Estimates, from a fitted model

ML-estimated forbidden gap [eV]
PrGe9S9N7: 2.87
Sn0.11Zn0.89I2: 3.23
Cs0.4Na0.6VO3: 2.87
GaSe0.6Te0.4: 1.77
Tl0.9In0.8Ge0.1Se2 (I4/mcm, No. 140): 1.71
Fddd Ho2Se3: 2.14
Sr2SiS2O2: 4.41
Bi0.96Dy0.04VO4: 2.60
CrFe(IrO3)2: 1.28
CaLiF3: 11.51
K4Zr3Se14: 1.88
KZn2BF2O3: 6.00
PrIn2Si4Ir4: 0.36
Cc Ge2Na2Te6Zn: 1.07
ordered BiTeBr0.75Cl0.25: 0.61
CaH4N2: 4.48